Estimates for ideal, clean interfaces

We ran estimated r2SCAN+rVV10 on a cubic LaSn$_{3}$(111)/cubic MgAg(111) junction and found that its interface separation energy is 1.63 J m-2.

We ran estimated r2SCAN+rVV10 on P6/mmm ZrB2(10-11) on I41/amd Sn(100) and found that its interface separation energy is 1.97 J m-2.

When an orthorhombic Ag$_{3}$Sn(001)/rhombohedral Ba$_{2}$PCl(10-14) junction is calculated with estimated r2SCAN+rVV10 (remark: this method failed a lab check: work of separation), the interface separation energy is 1.02 J m-2.

When the Si-terminated W$_{5}$Si$_{3}$(110) (W5Si3 structure)/In(101) interface is calculated with estimated r2SCAN+rVV10 (remark: this method has passed no lab check, and failed one on pairs that react), the work of interfacial separation per unit area is 1.46 J m-2.

We ran estimated r2SCAN+rVV10 on Fm-3m Ca(100) on I-42m Cu2CdSnS4(001) (remark: this method failed a lab check: work of separation) and found that its interface separation energy is 3.88 J m-2.

When I-4 Ni3P(110) on F-43m AlP(110) is calculated with estimated r2SCAN+rVV10 (remark: this method failed a lab check: work of separation), the interface separation energy is 1.6 J m-2.

We ran estimated r2SCAN+rVV10 on a L12 NbRh$_{3}$(100)/monoclinic Cu$_{2}$GeSe$_{3}$(010) junction (remark: this method failed a lab check: work of separation) and found that its interface separation energy is 2.68 J m-2.

When the TaN-terminated TaN(11−21) (ε-TaN structure)/CuPd(110) interface is calculated with estimated r2SCAN+rVV10 (remark: this method has passed no lab check, and failed one on pairs that react), the work of interfacial separation per unit area is 3.1 J m-2.

We ran estimated r2SCAN+rVV10 on a hexagonal ScB$_{2}$(0001)/tetragonal Mo$_{2}$B(101) junction and found that its interface separation energy is 5.73 J m-2.

When a hexagonal NbB$_{2}$(0001)/cubic Mg$_{2}$Sn(111) junction is calculated with estimated r2SCAN+rVV10 (remark: this method failed a lab check: work of separation), the interface separation energy is 2.21 J m-2.

We ran estimated r2SCAN+rVV10 on a tetragonal AgGaS$_{2}$(110)/orthorhombic Ca$_{3}$VN$_{3}$(001) junction and found that its interface separation energy is 1.55 J m-2.

We ran estimated r2SCAN+rVV10 on a cubic TiN(100)/hexagonal MnTe(0001) junction (remark: this method failed a lab check: work of separation) and found that its interface separation energy is 0.68 J m-2.

We ran estimated r2SCAN+rVV10 on a tetragonal BaO$_{2}$(001)/cubic CoCr$_{2}$O$_{4}$(100) junction and found that its interface separation energy is 0.85 J m-2.

When a hexagonal Hf(10-10)/enargite-type Cu$_{3}$PSe$_{4}$(110) junction is calculated with estimated r2SCAN+rVV10 (remark: this method failed a lab check: work of separation), the interface separation energy is 3.37 J m-2.

When a B2 LiTl(111)/orthorhombic TaNi$_{3}$(001) junction is calculated with estimated r2SCAN+rVV10, the interface separation energy is 2.47 J m-2.

When a hexagonal Zr$_{5}$Si$_{3}$(10-10)/tetragonal CuGaSe$_{2}$(110) junction is calculated with estimated r2SCAN+rVV10 (remark: this method failed a lab check: work of separation), the interface separation energy is 2.52 J m-2.